Surrogate-model predictions for real and hypothetical materials:

CaIn₂Te₄ (R-3m, rhombohedral) / ML-r2SCAN shifted to the HSE06 gap+SOC / optical absorption edge at 1 μm⁻¹ (direct transitions only) 0.97 eV
Mg₃GeO₅ (Pmma, orthorhombic) / ML-r2SCAN shifted to the HSE06 gap / optical absorption edge at 1 μm⁻¹ (direct transitions only) 4.94 eV
ScTaCo2Bi2 (I-42d) / ML-r2SCAN shifted to the HSE06 gap / optical absorption edge at 1 μm⁻¹ (direct transitions only) 1.63 eV
Pb2AlTaO6 (Fm-3m) / ML-r2SCAN shifted to the HSE06 gap / optical absorption edge at 1 μm⁻¹ (direct transitions only) 3.92 eV
Rb3TeO3Cl3 (P21) / ML-r2SCAN shifted to the HSE06 gap / optical absorption edge at 1 μm⁻¹ (direct transitions only) 4.53 eV
BaPr₂Ge₃O₁₀ (P2₁/m, monoclinic) / ML-r2SCAN shifted to the HSE06 gap / optical absorption edge at 1 μm⁻¹ (direct transitions only) 5.68 eV
TlMgZrF7 (Cmcm) / ML-r2SCAN+U shifted to the HSE06 gap / optical absorption edge at 1 μm⁻¹ (direct transitions only) 7.01 eV
NaAl₅S₈ (F-43m, cubic) / ML-r2SCAN shifted to the HSE06 gap / optical absorption edge at 1 μm⁻¹ (direct transitions only) 3.52 eV
P₃H₉ClBr (P2₁/m, monoclinic) / ML-r2SCAN+rVV10 shifted to the HSE06 gap / optical absorption edge at 1 μm⁻¹ (direct transitions only) 5.74 eV
FeBr2Cl (Imm2) / ML-r2SCAN+U+rVV10 shifted to the HSE06 gap / optical absorption edge at 1 μm⁻¹ (direct transitions only) 2.56 eV
Na2Sr2UO6 (C2/m) / ML-r2SCAN shifted to the HSE06 gap+SOC / optical absorption edge at 1 μm⁻¹ (direct transitions only) 4.32 eV
SrCaAg₂P₂ (P-3m1, trigonal) / ML-r2SCAN+rVV10 shifted to the HSE06 gap / optical absorption edge at 1 μm⁻¹ (direct transitions only) 1.06 eV
Li₄NF (Pmmn, orthorhombic) / ML-r2SCAN shifted to the HSE06 gap / optical absorption edge at 1 μm⁻¹ (direct transitions only) 3.11 eV
LiAsN₂ (I-42d, tetragonal) / ML-r2SCAN shifted to the HSE06 gap / optical absorption edge at 1 μm⁻¹ (direct transitions only) 4.90 eV
Mn₂In₂AsP₃Se₁₂S₄ (P222, orthorhombic) / ML-r2SCAN+U shifted to the HSE06 gap / optical absorption edge at 1 μm⁻¹ (direct transitions only) 1.91 eV
P₃₀H₃₂N₂O₂Se₂Si₂ (P-1, triclinic) / ML-r2SCAN+rVV10 shifted to the HSE06 gap / optical absorption edge at 1 μm⁻¹ (direct transitions only) 3.19 eV
BaSb2Ta2O9 (Cc) / ML-r2SCAN shifted to the HSE06 gap / optical absorption edge at 1 μm⁻¹ (direct transitions only) 4.27 eV
Ca2LaBr3NCl (P-1) / ML-r2SCAN shifted to the HSE06 gap / optical absorption edge at 1 μm⁻¹ (direct transitions only) 4.26 eV
ZnSc₂S₄ (Fd-3m, cubic) / ML-r2SCAN shifted to the HSE06 gap / optical absorption edge at 1 μm⁻¹ (direct transitions only) 2.25 eV
MgIn₃Ga₃O₁₀ (P-1, triclinic) / ML-r2SCAN+U shifted to the HSE06 gap / optical absorption edge at 1 μm⁻¹ (direct transitions only) 3.71 eV
yttrium orthotantalate (YTaO₄) (P-43m, cubic) / ML-r2SCAN shifted to the HSE06 gap / optical absorption edge at 1 μm⁻¹ (direct transitions only) 5.87 eV
NaEuO₂ (Amm2, orthorhombic) / ML-r2SCAN shifted to the HSE06 gap / optical absorption edge at 1 μm⁻¹ (direct transitions only) 3.31 eV
CeInI₃ (Cmcm, orthorhombic) / ML-r2SCAN+rVV10 shifted to the HSE06 gap / optical absorption edge at 1 μm⁻¹ (direct transitions only) 2.70 eV
Mg₂SBrI (C2/m, monoclinic) / ML-r2SCAN+rVV10 shifted to the HSE06 gap / optical absorption edge at 1 μm⁻¹ (direct transitions only) 4.61 eV